- ErCoNi2Pt (space group No. 187): ML-r²SCAN product of bulk resistivity and mean free path (ρ0λ) along the optimal axis 12.9 ×10⁻¹⁶ Ω m²
- Na2Ca3Th3I8Cl8 (space group Pm): ML-r²SCAN+U+rVV10 product of bulk resistivity and mean free path (ρ0λ) along the optimal axis 70 ×10⁻¹⁶ Ω m²